crystal & space group & method & product of electrical resistivity ρ and carrier mean free path λ [×10⁻¹⁶ Ω m²] \\
\hline
tetragonal Fe₉GaMn₂ & P4/mmm, No. 123 & ML-r²SCAN & 15.3 \\